A fitted model's guesses for possibly hypothetical materials (not first-principles results)

ML-r2SCAN meta-GGA gives Al$_{3}$BP$_{2}$PbO$_{12}$ in Ccc2, #37 (at 300 K) a lattice thermal conductivity κ$_{l}$ in the absence of isotopic disorder of 3.3 W/m-K.
ML-r2SCAN meta-GGA predicts that rock-salt sodium iodide has a bulk modulus B of 16.7 GPa.
ML-r²SCAN+rVV10 gives lithium yttrium chloride (LiYCl$_{4}$) in I4$_{1}$/a, #88 a bulk modulus B of 43.1 GPa.
ML-r2SCAN meta-GGA predicts that Ni$_{73}$Cu$_{19}$Ti$_{8}$ glass (remark: a learned potential made the glass; the modulus is about 15% above a fully relaxed glass's) has a Young's modulus of elasticity of 121 GPa.
ML-r2SCAN meta-GGA gives Ba$_{6}$NSn in R3m, #160 a plasma energy ħω_p of 1.13 eV.
ML-r²SCAN+rVV10 gives K (110) deposited on Si$_{2}$CN$_{4}$ (100) (remark: this method failed a lab check) an interface separation energy of 0.87 J m-2.
ML-HSE06 hybrid DFT gives Rb$_{3}$Er(PO$_{4}$)$_{2}$ in P$\bar{3}$m1, #164 a high-frequency dielectric constant of 2.62.
ML-r²SCAN with HSE06's shift gives 53.8Al$_{2}$O$_{3}$–24.6SiO$_{2}$–21.5HfO$_{2}$ glass (mol%) (remark: a learned potential made the glass; this method failed a lab check) a predicted E$_{g}$ (Tauc) of 6.05 eV.
ML-RPBE predicts that the (201) surface of Pd5Al2Ge in Pbam has a DFT (RPBE) adsorption energy for S* of -1.06 eV.
ML-r2SCAN meta-GGA predicts that a (110) slab of RaSiO$_{3}$ in Pm$\bar{3}$m, #221 has an ionization energy of 4.91 eV.
ML-r2SCAN meta-GGA predicts that Mg$_{3}$Sc$_{5}$TaTi$_{2}$Nb$_{3}$ in P$\bar{3}$m1, #164 has a plasma energy ħω_p of 2.28 eV.
ML-r²SCAN+U gives Sr3Ca5Mn8O24 in Pmc21 a hole effective mass m$_{h}$* of 3.5 m0.
ML-r2SCAN meta-GGA predicts that Tm$_{4}$C$_{2}$TeSe in P$\bar{6}$m2, #187 has a modulus of rigidity of 73 GPa.
ML-HSE06 hybrid DFT gives 46.9Y$_{2}$O$_{3}$–30.1Al$_{2}$O$_{3}$–23SiO$_{2}$ glass (mol%) (remark: a learned potential made the glass) a predicted E$_{g}$ including tail states of 5.29 eV.
ML-r²SCAN with HSE06 band edges predicts that the SiGe (110)/Ta$_{5}$Si$_{3}$ interface (remark: this method failed a lab check) has a barrier height Φ$_{Bn}$ of 0.64 eV.
ML-r2SCAN meta-GGA predicts that a (103) slab of cerium lutetium nitride (CeLuN$_{2}$) in Pnma, #62 has a specific surface energy of 1.41 J m-2.